Machine-learning estimates, not calculations

ML-r2SCAN+rVV10 predicts that the hexagonal Co(101̄0)/AuSn₄(110) interface has an ideal work of separation (W_sep) of 2.74 J m-2.
ML-r2SCAN+rVV10 gives the ZrTe₅(010)/RbHoS₂(112̄0) interface (remark: this method failed a lab check: work of separation) an ideal work of separation (W_sep) of 0.3 J m-2.
ML-r2SCAN+rVV10 gives Pm-3m SrHg(110) on Cmcm YSi(001) an ideal work of separation (W_sep) of 1.33 J m-2.
ML-r2SCAN+rVV10 predicts that the Cu(111)/Ni₃Se₂(101̄1) interface has an ideal work of separation (W_sep) of 1.79 J m-2.
ML-r2SCAN+rVV10 gives a film of Ni(111) on polar orthorhombic hafnia-type ZrO₂(110) (remark: this method failed a lab check: a work of adhesion's change between two substrates) a separation work of 1.78 J m-2.
ML-r2SCAN+rVV10 gives the hexagonal NbN(101̄0)/tetragonal BaTiO₃(100) interface (remark: this method failed a lab check: work of separation) an ideal work of separation (W_sep) of 1.83 J m-2.
ML-r2SCAN+rVV10 predicts that the RuO₂(100)/CaTe(100) interface (remark: this method failed a lab check: work of separation) has an ideal work of separation (W_sep) of 1.25 J m-2.
ML-r2SCAN+rVV10 predicts that the Rh(100)/BaB₂Se₆(001) interface (remark: this method failed a lab check: work of separation) has an ideal work of separation (W_sep) of 2 J m-2.
ML-r2SCAN+rVV10 gives a film of Os(0001) on β-gallia-type Al₂O₃(100) (remark: this method failed a lab check: a work of adhesion's change between two substrates) a separation work of 0.72 J m-2.
ML-r2SCAN+rVV10 predicts that the Nb₅Se₄(110)/MoP(101̄0) interface has an ideal work of separation (W_sep) of 1.53 J m-2.
ML-r2SCAN+rVV10 predicts that the SnSe₂(0001)/BAs(111)B interface has an ideal work of separation (W_sep) of 0.97 J m-2.
ML-r2SCAN+rVV10 predicts that P4/nmm LaCuOS(101) on Pnma LaLuO3(111) has an ideal work of separation (W_sep) of 1.41 J m-2.